Neural-network predictions for known or invented materials:

crystal & symmetry & functional & remark & result \\
\hline
Al0.125Ga0.875As0.8125P0.1875/GaAs on Al0.5Ga0.5P(001) & - & ML-HSE06+SOC & this method failed a lab check & ΔE$_v$ (first layer relative to the second layer) -0.19 eV \\
Be6 Mo1 Ni4 Re1 V2 & P1, triclinic & ML-r2SCAN & - & shear elastic modulus 105 GPa \\
Nb3In on InP(001) & - & ML-r²SCAN with HSE06 band edges & this method failed a lab check & electron injection barrier 0.33 eV \\
Tl2Pt(OH)6 & R-3 & ML-HSE06 & - & estimated band gap 3.42 eV \\